Machine-learning estimates, not calculations

Im-3m Fe(111) on Pmmm KAuO2(001) by ML-estimated r2SCAN+rVV10 (remark: this method failed a lab check: work of separation) => work of separation 0.12 J/m²
CuAu-I-type MnPt(110)/hexagonal Co(10-10) interface by ML-estimated r2SCAN+rVV10 => work of separation 3.98 J/m²
I4/mcm CoSn2(100) on Pnma CuSbS2(001) by ML-estimated r2SCAN+rVV10 (remark: this method failed a lab check: work of separation) => work of separation 0.59 J/m²
hexagonal AlB2(10-11)/413 MAX phase AlTi4N3(0001) interface by ML-estimated r2SCAN+rVV10 => work of separation 4.76 J/m²